# ML estimates for real and hypothetical materials (not simulated directly)

Calculations on SrHf0.5Ti0.5O3/KNbO3 on PrScO3(001) with an ML model of a dielectric-dependent hybrid+SOC (remark: this method failed a lab check) yield an electron barrier from the first layer into the second of -1.52 eV.
With an ML model of a dielectric-dependent hybrid+SOC, we obtain for the junction between BiScO3 and BaSnxTi1−xO3 (x = 0.5), strained to Ba0.5Pb0.5Sn0.5Ti0.5O3 (001) (remark: this method failed a lab check) an electron barrier from the first layer into the second of 0.35 eV.